ML-DFT (r2SCAN) predicts that melt-quenched amorphous Cu50Mg37Ta13 (at.%) (remark: a learned potential made the glass) has a ρ of 6.7 g/cm^3.
ML-r2SCAN+rVV10 with HSE06 band edges gives the ZrN(100)–monolayer α-In2Se3 (tetrahedral In down) interface (remark: this method failed a lab check) an n-type Schottky barrier of 0.0 eV.
ML-DFT (r2SCAN) gives an AlI6Cd(112) slab (P4/mmm) a workfunction of 5.8 eV.
ML-r2SCAN with HSE06 band edges gives HfB2 on Si(001), with segregated Pd (remark: this method failed a lab check) an n-type Schottky barrier of 0.5 eV.
ML-r2SCAN+U+rVV10 gives a KMgI3(10-10) slab (P63/mmc) (from the bulk band edges) an IP of 5.7 eV.
ML-r2SCAN+rVV10 with HSE06 band edges predicts that tetragonal Cu2ZnSnS4(100) with a cubic AlP(100) overlayer, fit 2 has a valence band step from the substrate to the film of -0.7 eV.
ML-DFT (r2SCAN) predicts that Co at infinite dilution in fcc rhodium metal has an E_sol relative to the pure solute element of 0.2 eV.
ML-r2SCAN+rVV10 gives a bilayer of ScGeBr (remark: this method failed a lab check) a work of adhesion (W_ad) of 0.27 J m-2.